Machine-learning estimates for known or invented materials (not first-principles results).

## YSc4Se8 (R-3m)
ML-r²SCAN+rVV10 results
imaginary dielectric function ε2 (interband only) at 5 eV: 7.49

## NiCu4Al5 (P3m1, trigonal)
ML-r2SCAN meta-GGA results
imaginary dielectric function ε2 (interband only) at 5 eV: 7.24

## Y3Au2Ti9 (Immm, orthorhombic)
ML-r2SCAN meta-GGA results
imaginary dielectric function ε2 (interband only) at 5 eV: 6.23

## Ca2NiCu3Ge4 (P-4m2)
ML-r2SCAN meta-GGA results
imaginary dielectric function ε2 (interband only) at 5 eV: 7.60

## SrSmAl4 (F-43m)
ML-r2SCAN meta-GGA results
imaginary dielectric function ε2 (interband only) at 5 eV: 6.25

## LaRuNi4 (Pm, monoclinic)
ML-r2SCAN meta-GGA results
imaginary dielectric function ε2 (interband only) at 5 eV: 7.92

## Sr3Ir7Si2 (R-3m, rhombohedral)
ML-r2SCAN meta-GGA results
imaginary dielectric function ε2 (interband only) at 5 eV: 5.83

## Mg5Pd4In4 (I4/m, tetragonal)
ML-r2SCAN meta-GGA results
imaginary dielectric function ε2 (interband only) at 5 eV: 3.78